ML estimates for possibly hypothetical materials (not simulated directly).

Task: estimate the ML-r²SCAN result for rhombohedral ordered Sr₁.₅Ca₁.₅Zn₂O₅ in #155 (remark: without LO-TO splitting).
Answer: highest zone-center phonon 643 cm⁻¹

Q: What does ML-r²SCAN+U give for orthorhombic NpSbO₄ in #65 (remark: without LO-TO splitting)?
A: The highest zone-center phonon is 664 cm⁻¹.

Q: What does ML-r²SCAN give for hexagonal Ta₂Ga₂C in #194 (remark: without LO-TO splitting)?
A: The highest zone-center phonon is 650 cm⁻¹.

Q: What does ML-r²SCAN+rVV10 give for rhombohedral BaAl₄Sb₄S in #160 (remark: without LO-TO splitting)?
A: The highest zone-center phonon is 442 cm⁻¹.

Task: estimate the ML-r²SCAN result for Ca2Ag2ZrS5 in C2/m (remark: without LO-TO splitting).
Answer: highest zone-center phonon 320 cm⁻¹

Q: What does ML-r²SCAN give for monoclinic K₅PuO₆ in #12 (remark: without LO-TO splitting)?
A: The highest zone-center phonon is 647 cm⁻¹.

Task: estimate the ML-r²SCAN result for triclinic C₁₁H₁₆ClNO₂ in #2 (remark: without LO-TO splitting).
Answer: highest zone-center phonon 3250 cm⁻¹

Task: estimate the ML-r²SCAN+rVV10 result for monoclinic Al₂SeF₄ in #10 (remark: without LO-TO splitting).
Answer: highest zone-center phonon 708 cm⁻¹

Q: What does ML-r²SCAN give for orthorhombic Al₂InB₂N₅ in #36 (remark: without LO-TO splitting)?
A: The highest zone-center phonon is 1184 cm⁻¹.

Task: estimate the ML-HSEsol result for triclinic ordered K₀.₂₅Li₀.₇₅AuS₂ in #1 (remark: without LO-TO splitting).
Answer: highest zone-center phonon 431 cm⁻¹

Q: What does ML-r²SCAN give for trigonal Mg₂MnF₆ in #162 (remark: without LO-TO splitting)?
A: The highest zone-center phonon is 502 cm⁻¹.

Task: estimate the ML-r²SCAN result for monoclinic Ca₂InUS₆ in #14 (remark: without LO-TO splitting).
Answer: highest zone-center phonon 360 cm⁻¹

Q: What does ML-r²SCAN+U give for Mn4Ti3Pd2O18 in P3 (remark: without LO-TO splitting)?
A: The highest zone-center phonon is 790 cm⁻¹.

Q: What does ML-r²SCAN+U give for orthorhombic Ti₂Co₃Sn₃O₁₆ in #64 (remark: without LO-TO splitting)?
A: The highest zone-center phonon is 788 cm⁻¹.

Q: What does ML-r²SCAN+rVV10 give for triclinic Cs₂Li₂SiS₄ in #2 (remark: without LO-TO splitting)?
A: The highest zone-center phonon is 552 cm⁻¹.

Task: estimate the ML-r²SCAN+U result for tetragonal ZnCo(SeO₄)₂ in #119 (remark: without LO-TO splitting).
Answer: highest zone-center phonon 928 cm⁻¹

Task: estimate the ML-r²SCAN+U result for Ir6O11 in P1 (remark: without LO-TO splitting).
Answer: highest zone-center phonon 727 cm⁻¹

Q: What does ML-r²SCAN+U give for orthorhombic neodymium orthochromite (remark: without LO-TO splitting)?
A: The highest zone-center phonon is 714 cm⁻¹.

Q: What does ML-r²SCAN give for orthorhombic ordered Mg₀.₇₅Zn₀.₂₅As₂ in #29 (remark: without LO-TO splitting)?
A: The highest zone-center phonon is 300 cm⁻¹.

Q: What does ML-r²SCAN give for trigonal BaMg₂Sb₂ in #164 (remark: without LO-TO splitting)?
A: The highest zone-center phonon is 237 cm⁻¹.

Task: estimate the ML-r²SCAN result for hexagonal Zr₂MoRu₉ in #194 (remark: without LO-TO splitting).
Answer: highest zone-center phonon 275 cm⁻¹

Task: estimate the ML-r²SCAN result for trigonal YHf₂Cu₃Pb₂O₉ in #156 (remark: without LO-TO splitting).
Answer: highest zone-center phonon 755 cm⁻¹

Task: estimate the ML-r²SCAN result for monoclinic Cs₃GeSe₃ in #12 (remark: without LO-TO splitting).
Answer: highest zone-center phonon 285 cm⁻¹

Task: estimate the ML-r²SCAN+U+rVV10 result for triclinic CsTi₆MoBr₂Cl₂₀ in #2 (remark: without LO-TO splitting).
Answer: highest zone-center phonon 373 cm⁻¹